Q: What does ML-r2SCAN meta-GGA give for the (10-110) surface of In2CuP2F14 (R-3m, No. 166)?
A: The ionization potential is 7.54 eV.